Machine-learning estimates for known or invented materials:

| Formula | Space group | Case | Functional | Result |
|---|---|---|---|---|
| Ni2Pt3As2(130) slab | Ibam, orthorhombic | - | ML-RPBE | ΔE_ads(OH) at the RPBE level 0.46 eV |
| SrCa2Cu9(01-18) slab | R-3m, rhombohedral | - | ML-RPBE | ΔE_H (RPBE) -0.45 eV |
| MgPtIn | Pnma | (001) surface | ML-r²SCAN | r²SCAN adsorption energy of H -0.23 eV |
| Pr2H6Os3C3O12(11-20) slab | R3m, rhombohedral | - | ML-r²SCAN | energy of adsorption of H2O (r²SCAN meta-GGA) -1.33 eV |
| GeZn2S3(010) slab | Cc, monoclinic | - | ML-RPBE | ΔE_N (RPBE) 1.96 eV |
| Mg3FePt4(100) slab | P4/mmm, tetragonal | - | ML-RPBE | ΔE_S (RPBE) -1.73 eV |
| Cs3YBiSb | Pmmm | (001) surface | ML-RPBE | ΔE_ads(CO) at the RPBE level -0.20 eV |
| Sn15O37(111) slab | C2, monoclinic | - | ML-r²SCAN | r²SCAN adsorption energy of F 0.35 eV |
| Y6TaGa6Cu8Au5 | Pmma | (001) surface | ML-RPBE | ΔE_H (RPBE) -0.33 eV |
| AuGaZrO4 | C2/m | (20-1) surface | an ML model of the study of adsorption in HSE06 (starting from r²SCAN's structures) | HSE06 adsorption energy of C 4.63 eV |
| TiNi4Cd(100) slab | F-43m, cubic | - | ML-RPBE | ΔE_O (RPBE) -0.92 eV |
| Y3Fe3Te10Se3(011) slab | Immm, orthorhombic | - | ML-RPBE | ΔE_N (RPBE) 1.41 eV |